formula  space group  case  method  result
AuTe2Br  Pmma  -  ML-r²SCAN+rVV10  incompressibility 32.2 GPa
Li$_3$MgMnAl$_3$O$_8$  R$\bar{3}$m  aluminum–manganese anti-site defect pair, charge: 0  ML-r2SCAN meta-GGA  E$_f$ (close antisite pair) 0.48 eV